| Formula | Symmetry | System | Method | Remark | Transition level above valence band (0/-1) [eV] |
|---|---|---|---|---|---|
| LuSeO$_{3}$F | P2$_{1}$/m | Ir$_{Lu}$ defect | ML-HSE06 | further charges may be stable | 3.5 |